non-crystalline SiAlCaO<sub>x</sub> (Si:Al:Ca = 51:33:16) was studied in ML-r2SCAN+rVV10 (remark: a learned potential made the glass), where its formation energy equals -3.12 eV/atom.
amorphous W84P13B3 was studied in ML-DFT-r2SCAN (remark: a learned potential made the glass), where its formation energy equals 0.26 eV/atom.
amorphous B91N9 at 2.432 g/cm³ was studied in ML-r2SCAN+rVV10 (remark: a learned potential made the glass), where its formation energy equals 0.05 eV/atom.
Within ML-r2SCAN+rVV10, amorphous Si91N9 oxynitride with 94% N (remark: a learned potential made the glass) is found to have a formation energy of -1.08 eV/atom.